A fitted model's guesses for materials that may not exist (not first-principles results).

We ran ML-r2SCAN meta-GGA on ScTi3CoPd11 [No. 38] and found that its mean atomic volume is 14.8 Å³ per atom.
We ran ML-r2SCAN+rVV10 on C18H12N2O2Pt [No. 14] and found that its mean atomic volume is 9.84 Å³ per atom.
When Ta3W2In2 [No. 139] is calculated with ML-r2SCAN meta-GGA, the mean atomic volume is 18.7 Å³ per atom.
When ZnGa2TiO6 [No. 24] is calculated with ML-r2SCAN meta-GGA, the mean atomic volume is 10.5 Å³ per atom.